amorphous Al75Si25 oxynitride with 37% N; ML-r2SCAN+rVV10 (remark: a learned potential made the glass); density: 3.0 g/cm³
amorphous Si56Co44; ML-r²SCAN (remark: a learned potential made the glass); density: 6.0 g/cm³
a-Si0.43Ca0.32Ti0.25O1.68; ML-r2SCAN+rVV10 (remark: a learned potential made the glass); density: 3.0 g/cm³
amorphous silicon tantalum zirconium oxynitride (Si0.51Ta0.31Zr0.18O0.946N0.806); ML-r2SCAN+rVV10 (remark: a learned potential made the glass); density: 5.5 g/cm³
a-Zr0.81Hf0.14B0.05O1.97; ML-r2SCAN+rVV10 (remark: a learned potential made the glass); density: 6.0 g/cm³
Cr0.74P0.13Si0.13 metallic glass; ML-r²SCAN (remark: a learned potential made the glass); density: 6.0 g/cm³
a-Ti0.9Hf0.1Ox; ML-r2SCAN+rVV10 (remark: a learned potential made the glass); density: 4.6 g/cm³
a-Na0.79Ge0.16Ta0.05O0.84; ML-r2SCAN+rVV10 (remark: a learned potential made the glass); density: 3.6 g/cm³
a-Ta0.32Ti0.3Te0.22Si0.16O2.16; ML-r2SCAN+rVV10 (remark: a learned potential made the glass); density: 5.3 g/cm³
Fe0.4Mg0.34B0.26 metallic glass; ML-r²SCAN (remark: a learned potential made the glass); density: 4.3 g/cm³
Ca0.46Ti0.32Cu0.22 metallic glass; ML-r²SCAN (remark: a learned potential made the glass); density: 2.9 g/cm³
amorphous Lu62Ca24B14 oxide; ML-r2SCAN+rVV10 (remark: a learned potential made the glass); density: 7.1 g/cm³
a-Se0.31Ta0.28Te0.28P0.13; ML-r2SCAN+rVV10 (remark: a learned potential made the glass); density: 7.0 g/cm³
Ca0.52Nb0.48 metallic glass; ML-r²SCAN (remark: a learned potential made the glass); density: 3.5 g/cm³
a-Te0.73S0.18As0.09; ML-r2SCAN+rVV10 (remark: a learned potential made the glass); density: 5.2 g/cm³
amorphous P63Ge37; ML-r2SCAN+rVV10 (remark: a learned potential made the glass); density: 3.8 g/cm³